# Output of a DFT surrogate for known or invented materials (not calculations)

formula & space group & functional & crystallographic density D$_x$ [g/cm^3] \\
\hline
Ag$_6$NbO$_8$ & R-3 & ML-DFT-r2SCAN & 6.82 \\
Fe$_7$O$_{16}$Ra$_6$ & I-43d & ML-DFT-r2SCAN & 6.70 \\
AgCu$_4$Tb & F-43m & ML-DFT-r2SCAN & 9.8 \\
AlMoRe2 & Fm-3m & ML-r2SCAN+rVV10 & 14.2 \\
AgGa2S4 & P-42m & ML-DFT-r2SCAN & 4.06 \\
O$_8$PbZr$_3$ & P-42$_1$m & ML-DFT-r2SCAN & 7.00 \\
P$_2$ScTa$_2$ & R-3m & ML-DFT-r2SCAN & 9.2 \\
H$_2$O$_{13}$Zr$_6$ & C2/m & ML-DFT-r2SCAN & 4.95 \\